These calculated values have been blurred a little, so none is exact.

With approximate r2SCAN, the transition level above valence band (+2/+1) for As on N's site next to O on N's site in wurtzite GaN (P63mc) is -0.41 eV.
When In in a void of the film (site 2, with 2 Ti and 6 Si as neighbours) at a contact of amorphous Ti0.50Si0.50 on Si, sample 21 is treated with approximate r2SCAN (VASP, relaxed, spin orbit: False), the segregation energy from the bulk is -0.77 eV.
The approximate HSE06 + spin-orbit coupling value of the hole barrier from the first layer into the second for Hg0.4375Zn0.5625S0.875Te0.125/AlAsSb (Sb content 18.75%) (substrate: Ge0.90625Sn0.09375(110)) is about -0.51 eV.
Turning to KTa0.5Nb0.5O3/SrZrO3 (substrate: PrScO3(001)), the approximate dielectric-dependent hybrid + spin-orbit coupling hole barrier from the first layer into the second amounts to 0.7 eV.
Applied to Hf_Si-Hf_Si in beta-Si3N4 (P63/m), approximate HSE06 gives the binding energy (positive if they attract) (between neutral defects) as about -0.38 eV.
